Neural-network predictions for materials that may not exist:

In2BaF6 in Fmmm was studied in ML-hybrid DFT (HSE06), where its birefringence Δn equals 0.091.
Within ML-hybrid DFT (HSE06), LaYGe2Te6 in P31 is found to have a birefringence Δn of 0.271.
manganese(II) pyrovanadate in C2/m was studied in ML-hybrid DFT (HSE06), where its birefringence Δn equals 0.156.
TaV4SbO10 in Pc was studied in ML-DFT (r2SCAN), where its birefringence Δn equals 0.297.
Within ML-r2SCAN+U and HSE06, Ni3Al7O13I in F-43c is found to have a birefringence Δn of 0.000.
Within ML-r2SCAN, of the electrons alone, at long wavelengths, SbIrO3 in P21/c is found to have a birefringence Δn of 0.307.
Within ML-PBEsol, of the electrons alone, at long wavelengths, NaSrIrWO6 in F-43m is found to have a birefringence Δn of 0.000.
C2Cu10F10N2U2 in C2/c was studied in ML-hybrid DFT (HSE06), where its birefringence Δn equals 0.353.
Lu2TiO5 in Pnma was studied in ML-hybrid DFT (HSE06), where its birefringence Δn equals 0.041.
PbGe3S4 in Pm was studied in ML-hybrid DFT (HSE06), where its birefringence Δn equals 0.190.
Li6BeO4 (lithium beryllium oxide) in P6_3mc was studied in ML-hybrid DFT (HSE06), where its birefringence Δn equals 0.014.
Within ML-hybrid DFT (HSE06), NaLuTi2O6 in Pmc21 is found to have a birefringence Δn of 0.065.
Within ML-r2SCAN+U and HSE06, Ba3Sr4O7 (barium strontium oxide) in R-3m is found to have a birefringence Δn of 0.000.
BaFeO(SiO3) in Pnma was studied in ML-r2SCAN+U and HSE06, where its birefringence Δn equals 0.035.
W3Se2S4 in P-6m2 was studied in ML-r2SCAN and r2SCAN+rVV10, where its birefringence Δn equals 1.433.
Within ML-DFT (r2SCAN), Ca3Lu3(BO3)5 in P6_3mc is found to have a birefringence Δn of 0.023.